ScGaOS2 [R3, #146]; ML-r²SCAN (remark: without LO-TO splitting); ω_max(Γ) 573 cm^-1
ordered Hf0.5Zr0.5IrSb [Pm, #6]; ML-r²SCAN; bulk modulus K 163 GPa
BaNd7Nb16O32 [Cm, #8]; ML-r²SCANh (remark: 4f levels left out); estimated energy band gap 1.1 eV
In0.3125Ga0.6875As0.0625Sb0.9375/Hg0.125Cd0.875S0.0625Se0.875Te0.0625, (001) orientation, at the in-plane lattice constant of InAs; ML-HSE06 + spin-orbit coupling (remark: this method failed a lab check); hole barrier from the first layer into the second layer 1.3 eV
MnPdF6 [R-3, #148]; ML-r²SCAN; conduction-band effective mass 3 mₑ
HfNiGe [Pnma, #62], (112) surface plane; ML-r²SCAN; surface formation energy 2.0 J m-2
CdInSbTe [R3m, #160], fluorine substitutional on tellurium, in the growth limit that most favours this defect; ML-r²SCAN+rVV10 with HSE06 band edges (remark: further charges may be stable); ΔH_f (E_F = E_VBM + E_g/2) 1.3 eV
Fe5Si3B [P6_3/mcm, #193]; ML-r²SCAN; ω_p 2.4 eV
amorphous Al48C34Si18 oxide; ML-r²SCAN+rVV10 (remark: a learned potential made the glass); mass density ρ_m 2.7 g/cm³
SrLa3Ru [Cmmm, #65]; ML-r²SCAN; ω_p 2.3 eV
Co2Al9(011) (P2_1/c) with a KMgF3(110) (Pm-3m) overlayer; ML-r²SCAN+rVV10 (remark: this method failed a lab check); W_sep 0.9 J m-2
Sr2CuO2Br [R-3m, #166], fluorine substitutional on oxygen; ML-r²SCAN with HSE06 band edges (remark: further charges may be stable); (1+/0) donor level above the valence band 3.0 eV